Estimates, from a fitted model

# ML-estimated band gap [eV]; ML-estimated heat of formation [eV/atom]; ML-estimated bulk modulus [gigapascals]; ML-estimated volume per atom [Å³ per atom]; ML-estimated temperature of fusion [kelvins]
GeO6Sb2 = 3.1 -1.7 120 12.41 1314
ScSr$_2$PO$_6$ = 4.9 -3.4 168 11.66 2176
Cu$_2$GeSe$_{1.45}$Te$_{1.55}$ = 0.57 -0.22 60 23.9 915
Ag$_{1.9}$Li$_{0.1}$Bi$_2$S$_3$Cl$_2$ = 1.5 -0.54 43.2 23.6 858
PbIn$_3$Y$_{12}$La$_3$S$_{28}$ = 2.0 -2.0 72 22.7 1611
SrSi$_{0.2}$Ge$_{0.8}$O$_3$ = 4.9 -2.8 97 14.41 1705
Rb$_{0.92}$Cu$_{0.08}$DyZnS$_3$ = 2.8 -1.7 35.8 24.9 1447
NaP$_2$I$_3$O$_{13}$ = 4.1 -1.2 35.8 14.24 738
orthorhombic BiSBr$_{0.04}$F$_{0.96}$ (Pnma, orthorhombic) = 1.8 -1.3 42.0 20.4 910
Mg₂SmSe₆P = 2.0 -1.2 42.9 24.6 1212
RbTbZnO₃ = 4.1 -2.6 88 15.89 1671
HGe2N3 = 3.9 -0.28 104 11.26 1353
Nd$_3$Si$_2$BrO$_8$ = 5.6 -3.5 117 14.32 1959
Sn$_6$Zn$_3$Sr$_{15}$Sb$_2$P$_{18}$ = 1.0 -0.9 49.8 26.4 1431
SnCuBaSe$_3$ = 1.5 -1.0 36.3 27.0 1073
CuSbTeCl₂ = 1.4 -0.57 33.4 25.6 669
Bi$_2$SeCl$_2$O$_{11}$ = 4.3 -0.57 40.7 15.01 694
MgSb = 0.73 -0.37 42.1 27.2 999
HfCa$_2$O$_4$ = 5.9 -3.6 129 13.21 2586
SmH5Ge2O8 = 5.3 -1.9 66 10.65 945
monoclinic Ga$_4$GeSe$_7$ (Pc, monoclinic) = 2.5 -0.69 37.0 25.2 1144
InO$_6$SbCa$_2$ = 4.0 -2.5 159 12.45 2204
Mn$_{1.6}$Bi$_{0.4}$S = 1.1 -0.65 49.2 19.59 1319
Al0.3In0.7N = 2.0 -0.53 153 13.65 1862
FeTlZrBr$_8$ = 1.9 -1.1 14.5 31.5 663
CeMg0.14S1.86 = 1.9 -2.3 74 23.5 1889
Cu$_{0.05}$Ti$_{0.7}$V$_{0.3}$S$_2$ = 0.39 -1.3 53 18.44 1332
NaYZn₃P₂O₁₀ = 5.0 -2.6 97 12.37 1490
ZnSnS3 = 2.3 -0.68 38.3 21.8 1061
Ca2H12I2O13 = 4.5 -1.2 33.5 10.49 673
Ga$_2$CaTe$_4$ = 1.0 -0.8 27.5 31.0 1149
Mg$_3$Se$_8$P$_2$ = 2.3 -0.79 33.4 24.7 1045